Estimated by a model fitted to DFT

Task: estimate the ML-estimated HSE06 hybrid DFT result for Mo incorporated on the Ga sublattice neighboring Te incorporated on the O sublattice in beta-gallia.
Answer: E_bind (isolated defects minus complex) for Mo(Ga)²⁺ + Te(O)⁰ → (Mo(Ga)-Te(O))²⁺ 0.22 eV

Q: What does surrogate HSE06 hybrid DFT give for Ag incorporated on the W sublattice neighboring Cl incorporated on the Se sublattice in 2H-tungsten diselenide?
A: The E_bind (isolated defects minus complex) for Ag(W)⁰ + Cl(Se)⁺ → (Ag(W)-Cl(Se))⁺ is 0.83 eV.

Q: What does ML-estimated HSE06 hybrid DFT give for P incorporated on the O sublattice neighboring a F interstitial defect in anatase (titania) (remark: shallow levels aren't counted)?
A: The (0/2−) defect level above the top of the valence band is 2.87 eV.

Task: estimate the ML-estimated HSE06 hybrid DFT result for As migration by the interstitial mechanism in Al2O3 (C2/m) (θ-phase, charge +1).
Answer: migration barrier 0.49 eV

Task: estimate the surrogate HSE06 hybrid DFT result for C incorporated on the O sublattice neighboring Na incorporated on the Si sublattice in low quartz (silicon dioxide) (remark: shallow levels aren't counted).
Answer: (−/2−) defect level below the bottom of the conduction band 2.02 eV

Q: What does ML-estimated r2SCAN meta-GGA give for migration of the Ru interstitial in hexagonal gallium(III) nitride (#186) (wurtzite, charge state +4)?
A: The migration barrier is 2.24 eV.

Q: What does ML-predicted r2SCAN meta-GGA give for vacancy-mediated Ru diffusion on the C sublattice in cubic silicon carbide (#216) (3C, charge state -2)?
A: The migration barrier is 4.65 eV.

Q: What does ML-estimated HSE06 hybrid DFT give for Nb incorporated on the Sc sublattice neighboring Se incorporated on the O sublattice in cubic scandium(III) oxide (remark: shallow levels aren't counted)?
A: The (−/2−) defect level above the top of the valence band is 5.5 eV.

Task: estimate the ML-HSE06 hybrid DFT result for a C interstitial defect neighboring an O interstitial defect in β-silicon nitride (#176) (remark: shallow levels aren't counted).
Answer: (+/0) defect level above the top of the valence band 1.17 eV

Q: What does ML-predicted HSE06 hybrid DFT give for B incorporated on the In sublattice neighboring an O interstitial in monoclinic IGZO (#10) (chemically ordered alloy) (remark: shallow levels aren't counted)?
A: The (0/2−) defect level below the bottom of the conduction band is 0.19 eV.

Q: What does ML-estimated r2SCAN meta-GGA give for Cr migration by the interstitial mechanism in LaAlO3 (R-3c) (rhombohedral, charge +1)?
A: The migration barrier is 1.84 eV.

Task: estimate the ML-predicted HSE06 hybrid DFT result for Ag on W's site next to Re on W's site in 2H-WS2 (P63/mmc).
Answer: E_bind (isolated defects minus complex) for EF at the CBM 0.92 eV